Estimates for ideal, clean interfaces

Crystal & Method & Remark & Work of separation [J/m²] \\
\hline
β-W(111) on an orthorhombic Mo2C(101) substrate & ML-predicted r²SCAN+rVV10 & - & 6.11 \\
B2 TiRe(100) on a stannite Cu2CdGeTe4(001) substrate & ML-predicted r²SCAN+rVV10 & this method failed a lab check: work of separation & 2.83 \\
AlB2-type ThNi2(10-10) on a wurtz-stannite Cu2ZnSiS4(010) substrate & ML-predicted r²SCAN+rVV10 & this method failed a lab check: work of separation & 1.61 \\
Pt(001) on BaF2(111) (fluorite structure) & ML-predicted r²SCAN+rVV10 & this method failed a lab check: a work of adhesion's change between two substrates & 0.61 \\
tetragonal Hf2Si(211) on a rhombohedral RbLaSe2(10-14) substrate & ML-predicted r²SCAN+rVV10 & this method failed a lab check: work of separation & 1.06 \\
hexagonal Ti(10-10) on an orthorhombic Mg2SiO4(100) substrate & ML-predicted r²SCAN+rVV10 & this method failed a lab check: work of separation & 2.08 \\
hexagonal MgB2(10-11) on a delafossite PtCoO2(0001) substrate & ML-predicted r²SCAN+rVV10 & - & 5.19 \\
tetragonal Hf5Te4(110) on a tetragonal SnO(001) substrate & ML-predicted r²SCAN+rVV10 & this method failed a lab check: work of separation & 0.6 \\
Pm-3m NdCd(110) on Fm-3m CoSi2(111) & ML-predicted r²SCAN+rVV10 & - & 2.75 \\
cubic ScPt(110) on a cubic InP(100) substrate & ML-predicted r²SCAN+rVV10 & this method failed a lab check: work of separation & 2.09 \\
WC-type ZrTe(11-20) on a cubic BaF2(111) substrate & ML-predicted r²SCAN+rVV10 & this method failed a lab check: work of separation & 0.83 \\
hexagonal ZrB2(10-11) on a tetragonal WSi2(001) substrate & ML-predicted r²SCAN+rVV10 & - & 3.46 \\
cubic MgTe2(100) on a cubic MgS(100) substrate & ML-predicted r²SCAN+rVV10 & - & 0.34 \\
monoclinic TaSe3(001) on a rhombohedral NaTlO2(10-14) substrate & ML-predicted r²SCAN+rVV10 & this method failed a lab check: work of separation & 0.35 \\
Pm-3m CoAl(100) on P4/mmm Ba2Nb5O9(001) & ML-predicted r²SCAN+rVV10 & - & 2.53 \\
Pm-3m ZrIr3(111) on Pm-3m Fe4N(111) & ML-predicted r²SCAN+rVV10 & - & 5.46 \\
Ir(111) deposited on Ga2O3(100) (β-gallia type) & ML-predicted r²SCAN+rVV10 & this method failed a lab check: a work of adhesion's change between two substrates & 0.9 \\
tetragonal Ta5Si3(101) on a B2 PrMg(111) substrate & ML-predicted r²SCAN+rVV10 & - & 2.92 \\
orthorhombic Au2O3(110) on a cubic SrTiO3(110) substrate & ML-predicted r²SCAN+rVV10 & - & 1.99 \\
Fm-3m Cu(111) on P63/mmc Na3P(0001) & ML-predicted r²SCAN+rVV10 & this method failed a lab check: work of separation & 1.02 \\
cubic C(100) on an orthorhombic Si2N2O(110) substrate & ML-predicted r²SCAN+rVV10 & - & 2.82 \\
CsCl-type YbPd(110) on a tetragonal TaO2(110) substrate & ML-predicted r²SCAN+rVV10 & - & 2.11 \\
I4/mmm Ba4Sb2O(001) on I4/mmm Sr4As2O(001) & ML-predicted r²SCAN+rVV10 & - & 0.59 \\
Immm V3B4(112) on Pmn21 Ag3PS4(100) & ML-predicted r²SCAN+rVV10 & this method failed a lab check: work of separation & 1.75 \\